MgAl15Ir13Pt4 [Imma] was studied in ML-r²SCAN, where its total DOS at the Fermi energy calculated with SOC equals 0.21 per eV per atom.

Within ML-r²SCAN, LaIrC2 [P41] is found to have an elastic stiffness constant C33 of 312 GPa.

Within ML-r²SCAN, La4Co4PN7 [P-6m2] is found to have an interband contribution to ε_2 at 3 eV of 9.

C4H3N3O [Pna21] was studied in ML-r2SCAN+rVV10, where its electron density-of-states effective mass equals 7 mₑ.